ML-r2SCAN+rVV10 predicts that BaAg2SnSe3S [P1, triclinic] (remark: without LO-TO splitting) has an ω_max(Γ) of 329 1/cm.
ML-r2SCAN+U predicts that BeMn2F6 [Pnma] (remark: without LO-TO splitting) has an ω_max(Γ) of 808 1/cm.
ML-r2SCAN+rVV10 predicts that RbIn2Te3 [Cmcm] (remark: without LO-TO splitting) has an ω_max(Γ) of 197 1/cm.
ML-r2SCAN+rVV10 gives Y2Co2Se5 [P-1] (remark: without LO-TO splitting) an ω_max(Γ) of 250 1/cm.
ML-r2SCAN meta-GGA predicts that CdSiO3 [P21/c, monoclinic] (remark: without LO-TO splitting) has an ω_max(Γ) of 1059 1/cm.
ML-r2SCAN meta-GGA predicts that Y2CuO4 [I4/mmm] (remark: without LO-TO splitting) has an ω_max(Γ) of 593 1/cm.
ML-r2SCAN+rVV10 predicts that HfTe2 [R-3m, rhombohedral] (remark: without LO-TO splitting) has an ω_max(Γ) of 182 1/cm.
ML-r2SCAN meta-GGA gives Al2SnS4 [I422, tetragonal] (remark: without LO-TO splitting) an ω_max(Γ) of 474 1/cm.
ML-r2SCAN meta-GGA gives SmGe2Bi2Sb3Se14 [I-42d] (remark: without LO-TO splitting) an ω_max(Γ) of 271 1/cm.
ML-r2SCAN+rVV10 predicts that CrB6C16 [P-1, triclinic] (remark: without LO-TO splitting) has an ω_max(Γ) of 1529 1/cm.
ML-r2SCAN+U gives Ca4HfO6 [R-3c] (remark: without LO-TO splitting) an ω_max(Γ) of 678 1/cm.
ML-r2SCAN meta-GGA predicts that RbSr2TiO4F [I4/mcm] (remark: without LO-TO splitting) has an ω_max(Γ) of 792 1/cm.